glassy Si0.39La0.32Ti0.29O1.479N0.241; an ML model of a learned potential; ρ_mass: 4.40 g/cm3
amorphous Ge30Si9As9Se52; an ML model of a learned potential; ρ_mass: 4.21 g/cm3
glassy As26S65Se9; an ML model of a learned potential; ρ_mass: 2.83 g/cm3
glassy 58.2SiO2–29.1Ta2O5–12.8Al2O3 (mol%); an ML model of a learned potential; ρ_mass: 4.26 g/cm3
glassy 58.6Al2O3–13.8Sc2O3–22.4SiO2–5.2SrO (mol%); an ML model of a learned potential; ρ_mass: 3.03 g/cm3
amorphous Si63Ta22Al15 oxynitride with 33% N; an ML model of a learned potential; ρ_mass: 3.96 g/cm3
glassy Ge15As18Se67; an ML model of a learned potential; ρ_mass: 4.04 g/cm3
glassy 67SiO2–33MgO (mol%); an ML model of a learned potential; ρ_mass: 2.42 g/cm3